formula, symmetry, case, theory, result
KVCl3, P63/mmc, at 300 K, ML-r2SCAN+U+rVV10, percentage contribution of tunneling to thermal conductivity 20
SrIr2Bi, No. 59, -, ML-r2SCAN+rVV10, single-crystal elastic constant C11 163 GPa